Surrogate-model predictions

Sr₂Ta₂O₇ (010) with a CuGaSe₂ (101) overlayer | ML-r²SCAN+rVV10 | work of separation: 0.36 J/m²
Li₂S (110) with a TaIrTe₄ (001) overlayer | ML-r²SCAN+rVV10 (remark: this method failed a lab check: work of separation) | work of separation: 0.3 J/m²
CuAu (101)/Ta₃N₅ (011) (pseudobrookite structure) interface | ML-r²SCAN+rVV10 (remark: this method failed its lab check) | work of separation: 1.3 J/m²
Mo₂C (101) with a BaAg₅ (101̄0) overlayer | ML-r²SCAN+rVV10 | work of separation: 2.52 J/m²
Cu₂SnTe₃ (101) with a LiZn (111) overlayer | ML-r²SCAN+rVV10 | work of separation: 1.37 J/m²
ThP (100) with a VRh₃ (100) overlayer | ML-r²SCAN+rVV10 | work of separation: 3.27 J/m²
Ag (110) with a Ru₂Si (100) overlayer | ML-r²SCAN+rVV10 | work of separation: 2.95 J/m²
Ni (001)/ZrO2-ended BaZrO₃ (001) (cubic perovskite structure) interface | ML-r²SCAN+rVV10 (remark: this method failed a lab check: a work of adhesion's change between two substrates) | work of separation: 1.65 J/m²
SrNbO₃ (100) with a Sc₅Si₃ (101̄0) overlayer | ML-r²SCAN+rVV10 | work of separation: 2.24 J/m²
BeO₂H₂ (011) with a TaN (112̄0) [P6̄2m] overlayer | ML-r²SCAN+rVV10 (remark: this method failed a lab check: work of separation) | work of separation: 0.47 J/m²
ThTe (111) with a Nb₆C₅ (111̄) overlayer | ML-r²SCAN+rVV10 | work of separation: 3.05 J/m²
P-3m1 Ta2C(01-11) on P4/nmm LaOCl(001) | ML-r²SCAN+rVV10 (remark: this method failed a lab check: work of separation) | work of separation: 0.6 J/m²
Cu₃AsS₄ (110) with a Li₃PO₄ (100) overlayer | ML-r²SCAN+rVV10 | work of separation: 0.28 J/m²
trigonal GeO₂ (101̄1) with an AlTi₄N₃ (0001) overlayer | ML-r²SCAN+rVV10 (remark: this method failed a lab check: work of separation) | work of separation: 3.45 J/m²
Pm-3m Ni3Si(110) on I4/mmm Sr4P2O(101) | ML-r²SCAN+rVV10 (remark: this method failed a lab check: work of separation) | work of separation: 2.18 J/m²
ZnSe (100) with an YSe (100) overlayer | ML-r²SCAN+rVV10 (remark: this method failed a lab check: work of separation) | work of separation: 1.01 J/m²